Estimates, from a fitted model

For each compound: ML-estimated Debye temperature [K]; ML-estimated formation enthalpy [eV per atom]; ML-estimated thermal conductivity [W/mK]; ML-estimated atomic volume [Å³/atom]; ML-estimated highest phonon frequency [cm⁻¹]
Sm0.1Y0.9PtBi: 225 -1.09 1.75 24.5 176
Mo₅P₁.₈₂B₁.₁₈: 490 -0.47 17.9 13.05 578
Zr₂Pd₀.₇Mn₀.₃: 226 -0.40 6.8 19.89 216
SrAl₀.₈₅Ga₀.₁₅Ge: 271 -0.55 10.6 25.2 368
SrFe₂As₂Se₂O₄: 267 -1.43 1.70 17.51 659
cubic OAl₂ (space group Fd3̄m): 617 -1.66 23.3 12.88 527
Sm₂Be₁₇: 793 -0.17 35.7 10.57 825
TbPtO: 274 -2.43 17.0 16.08 413
Ta₀.₉₄Zr₀.₀₆: 261 -0.03 34.6 18.41 206
Ta₀.₉₇Zr₀.₀₃: 258 -0.03 43.5 18.22 191
EuFe₂Te₃: 174 -0.70 1.66 26.1 231
CaPdSi₃: 383 -0.53 27.4 17.70 378
Ir₀.₂₃Rh₀.₇₇: 463 0.00 132 13.81 227
Ga0.9Sn0.1Pd: 297 -0.63 24.4 15.30 242
CeCu₂.₂Si₁.₆Ge₀.₄: 357 -0.57 11.0 16.67 397
Mo₀.₅₁Re₀.₄₉: 379 0.01 39.0 15.04 158
Sc3TaBi8: 163 -0.45 10.7 26.8 192
CsZnF3: 272 -2.86 2.01 17.15 415
cubic MnBiS (space group P2₁3): 176 -0.50 1.95 22.8 260
GaRhEu: 209 -0.75 13.1 20.4 213
KRb₂Sb₂Au₃: 131 -0.42 0.69 31.6 190
LaTe₂.₈₅B₀.₁₅: 187 -1.15 11.4 31.0 294
Ta0.08V0.92: 347 -0.06 17.8 14.16 313
monoclinic Ga₄Pd₃Se₁₆ (space group C2/m): 195 -0.43 3.58 24.2 287